Machine-learning estimates, not calculations

Task: estimate the surrogate r²SCAN+rVV10 result for Pt(001) on Sr-ended SrVO3(001) (cubic perovskite structure) (remark: this method has passed no lab check, and failed one on pairs that react).
Answer: reversible work per unit area to separate the interface into two free surfaces 1.64 J/m^2

Q: What does surrogate r²SCAN+rVV10 give for CuAu(101) on HfSi2(111) (C49 structure) (remark: this method has passed no lab check, and failed one on pairs that react)?
A: The reversible work per unit area to separate the interface into two free surfaces is 2.51 J/m^2.

Q: What does surrogate r²SCAN+rVV10 give for the Mo(110)/Ca3SiO(110) interface (remark: this method failed a lab check: work of separation)?
A: The work per unit area to separate the interface into two free surfaces is 1.97 J/m^2.

Task: estimate the surrogate r²SCAN+rVV10 result for the MgGeAs2(001)/CaS(100) interface.
Answer: work per unit area to separate the interface into two free surfaces 0.73 J/m^2